Estimates for ideal, clean interfaces

* tetragonal MnAl (001)/tetragonal LaCuOS (001) stack: ML-r2SCAN+rVV10 (remark: this method failed a lab check: work of separation) work of separation (WoS) 2.35 J/m²
* film of Au (001) on TiSi-terminated Ti5Si3 (10−11): ML-r2SCAN+rVV10 (remark: this method has passed no lab check, and failed one on pairs that react) interfacial cleavage energy 3.16 J/m²
* tetragonal ZrAl3 (101)/rhombohedral KSmS2 (10-14) stack: ML-r2SCAN+rVV10 (remark: this method failed a lab check: work of separation) work of separation (WoS) 1.05 J/m²
* Im-3m Ta(110) on Fm-3m Cs2SnCl6(111): ML-r2SCAN+rVV10 (remark: this method failed a lab check: work of separation) work of separation (WoS) 1.86 J/m²
* rhombohedral Ti2O3 (0001)/tetragonal CoGa3 (111) stack: ML-r2SCAN+rVV10 work of separation (WoS) 2.24 J/m²
* cubic PrH2 (111)/hexagonal InN (10-10) stack: ML-r2SCAN+rVV10 (remark: this method failed a lab check: work of separation) work of separation (WoS) 1.87 J/m²
* cubic Mo3Ge (111)/tetragonal TaP (101) stack: ML-r2SCAN+rVV10 work of separation (WoS) 4.01 J/m²
* trigonal AlPO4 (0001)/trigonal GaAsO4 (0001) stack: ML-r2SCAN+rVV10 work of separation (WoS) 2.27 J/m²
* film of Pb (111) on YF3 (001): ML-r2SCAN+rVV10 (remark: this method failed a lab check: a work of adhesion's change between two substrates) interfacial cleavage energy 0.39 J/m²
* hexagonal PtSb (10-11)/face-centered cubic Al (111) stack: ML-r2SCAN+rVV10 work of separation (WoS) 2.62 J/m²
* Pnma MoGe2(001) on R-3m KTbS2(0001): ML-r2SCAN+rVV10 (remark: this method failed a lab check: work of separation) work of separation (WoS) 0.4 J/m²
* hexagonal AuSn (10-10)/monoclinic Ni3Sn4 (100) stack: ML-r2SCAN+rVV10 work of separation (WoS) 1.98 J/m²
* cubic Cu3Au (100)/cubic AuZn (111) stack: ML-r2SCAN+rVV10 work of separation (WoS) 2.96 J/m²
* film of Ce (001) on La-terminated La2SiO5 (010): ML-r2SCAN+rVV10 (remark: this method failed a lab check: a work of adhesion's change between two substrates) interfacial cleavage energy 1.45 J/m²
* hexagonal Be (10-10)/tetragonal Ba2ZrO4 (001) stack: ML-r2SCAN+rVV10 (remark: this method failed a lab check: work of separation) work of separation (WoS) 1.08 J/m²
* MgCu2-type YPt2 (110)/cubic LuPd (110) stack: ML-r2SCAN+rVV10 work of separation (WoS) 3.16 J/m²
* NiAs-type RhTe (10-10)/cubic Ca (100) stack: ML-r2SCAN+rVV10 work of separation (WoS) 2.28 J/m²
* hexagonal Ta4AlC3 (0001)/fcc Cu (110) stack: ML-r2SCAN+rVV10 work of separation (WoS) 3.86 J/m²
* orthorhombic Pt2Ge3 (100)/cubic BaNbO3 (100) stack: ML-r2SCAN+rVV10 work of separation (WoS) 1.61 J/m²
* orthorhombic Y3Ge5 (011)/CaF2-type NiSi2 (110) stack: ML-r2SCAN+rVV10 work of separation (WoS) 1.61 J/m²
* cubic Li2S (111)/orthorhombic BaCl2 (001) stack: ML-r2SCAN+rVV10 work of separation (WoS) 0.4 J/m²
* cubic AcH2 (111)/face-centered cubic Au (100) stack: ML-r2SCAN+rVV10 work of separation (WoS) 2.35 J/m²
* film of Ca (111) on LaScO3 (100): ML-r2SCAN+rVV10 (remark: this method failed a lab check: a work of adhesion's change between two substrates) interfacial cleavage energy 1.27 J/m²
* film of Ta (110) on 4H-type SiC (10−10): ML-r2SCAN+rVV10 (remark: this method failed its lab check) interfacial cleavage energy 3.87 J/m²
* rhombohedral GeTe (11-20)/cubic CuI (110) stack: ML-r2SCAN+rVV10 work of separation (WoS) 0.61 J/m²
* Pm-3m TmAu(111) on P21/c MoO2(100): ML-r2SCAN+rVV10 work of separation (WoS) 2.65 J/m²
* rhombohedral B (10-11)/trigonal MgCl2 (0001) stack: ML-r2SCAN+rVV10 work of separation (WoS) 0.28 J/m²
* rhombohedral Ti8C5 (01-12)/cubic RuAl (100) stack: ML-r2SCAN+rVV10 work of separation (WoS) 6.52 J/m²
* tetragonal WSi2 (001)/tetragonal Ir3Si (001) stack: ML-r2SCAN+rVV10 work of separation (WoS) 5.21 J/m²
* hexagonal Hf5Ge3 (0001)/orthorhombic Cs2S3 (110) stack: ML-r2SCAN+rVV10 (remark: this method failed a lab check: work of separation) work of separation (WoS) 1.46 J/m²
* cubic HoTl (111)/hexagonal Ti (0001) stack: ML-r2SCAN+rVV10 work of separation (WoS) 2.75 J/m²
* Bi(0001) on TiO2(101) (anatase structure): ML-r2SCAN+rVV10 (remark: this method failed a lab check: a work of adhesion's change between two substrates) interfacial cleavage energy 0.32 J/m²